These calculated values have been blurred a little, so none is exact.

Property: E_bind (energy cost of separating the pair) for neutral defects; system: Al on Si's site next to Bi on Si's site in diamond cubic Si (Fd-3m); approximate hybrid DFT (HSE06) value: 1.31 eV.
The approximate hybrid DFT (HSE06) value of the E_bind (energy cost of separating the pair) for neutral defects for the V_As-H_i complex in cubic boron arsenide (remark: v_As–H_i(0) can rearrange into a lower defect; v_As–H_i can rearrange into a lower defect; v_As(0) can rearrange into a lower defect) is about 3.89 eV.
Approximate hybrid DFT (HSE06) | C on Si's site next to N on C's site in 3C-SiC (F-43m) | E_bind (energy cost of separating the pair) for neutral defects | about 0.72 eV
The approximate hybrid DFT (HSE06) result for the E_bind (energy cost of separating the pair) for neutral defects of the B_Al-C_N complex in aluminum nitride (AlN) is 0.91 eV.
This section concerns the N_Si-C_i complex in silicon (Si), whose E_bind (energy cost of separating the pair) for neutral defects in approximate hybrid DFT (HSE06) is about 3.4 eV.
If approximate hybrid DFT (HSE06) is used for B on Ge's site next to N on Ge's site in diamond-cubic Ge (Fd-3m), the resulting E_bind (energy cost of separating the pair) for neutral defects is about 0.3 eV.
Note that the approximate hybrid DFT (HSE06) E_bind (energy cost of separating the pair) for neutral defects for the Sc_Ga-V_N complex in gallium nitride (GaN) is about 0.09 eV.
For the P_Ge-O_i complex in germanium (Ge), the E_bind (energy cost of separating the pair) for neutral defects at the approximate hybrid DFT (HSE06) level of theory is about 0.7 eV.
Density functional theory with approximate hybrid DFT (HSE06) puts the E_bind (energy cost of separating the pair) for neutral defects for the P_Ge-V_Si complex in zinc-blende Si0.5Ge0.5 (ordered arrangement of the alloy atoms) at 1.4 eV.
In the case of the Al_Hf-Ba_Hf complex in monoclinic hafnium oxide (P2_1/c) (remark: the host may rearrange around Al_Hf–Ba_Hf(0); the host may rearrange around Ba_Hf(0)), the E_bind (energy cost of separating the pair) for neutral defects from approximate hybrid DFT (HSE06) is 2.1 eV.
If you need the E_bind (energy cost of separating the pair) for neutral defects for La on Hf's site next to Sc on Hf's site in monoclinic HfO2 (P21/c) (remark: the host may rearrange around La_Hf–Sc_Hf(0)), approximate hybrid DFT (HSE06) gives about 1.69 eV.
Turning to the Mg_Ti-H_i complex in anatase (titanium dioxide), the approximate hybrid DFT (HSE06) E_bind (energy cost of separating the pair) for neutral defects amounts to 2.01 eV.
With exchange and correlation described by approximate hybrid DFT (HSE06), the E_bind (energy cost of separating the pair) for neutral defects for the V_O-H_i complex in sinoite (disilicon dinitride oxide) (remark: the atom fills the vacancy) is 1.20 eV.
The short answer is that the approximate hybrid DFT (HSE06) E_bind (energy cost of separating the pair) for neutral defects for the Mg_Hf-Nb_Hf complex in m-hafnium oxide is about 3.0 eV.
In approximate hybrid DFT (HSE06), the E_bind (energy cost of separating the pair) for neutral defects associated with the W_Hf-Y_Hf complex in ordered Hf0.5Zr0.5O2 (Pc, ordered arrangement of the alloy atoms) is 2.3 eV.
For Mg on Ga's site next to interstitial Ga in wurtzite GaN (P63mc) (remark: Mg_Ga–Ga_i(+2) has rearranged away from the named sites), approximate hybrid DFT (HSE06) gives the E_bind (energy cost of separating the pair) for neutral defects as 4.40 eV.
As for the Sn_Ge-Sn_Ge complex in germanium (Ge), the E_bind (energy cost of separating the pair) for neutral defects with approximate hybrid DFT (HSE06) comes out at -0.67 eV.
